Surrogate-model predictions

According to estimated hybrid DFT (HSE06), the sulfur–chlorine complex (S_O–Clᵢ) in monoclinic zirconium dioxide (P2₁/c) (remark: shallow levels aren't counted) has an acceptor level (0/1−) above Ev of 3.61 eV.
According to ML-estimated hybrid DFT (HSE06), the germanium–magnesium complex (Ge_Al–Mg_Al) in rhombohedral LAO (R-3c) (remark: shallow levels aren't counted) has a double donor level (2+/1+) above Ev of 0.1 eV.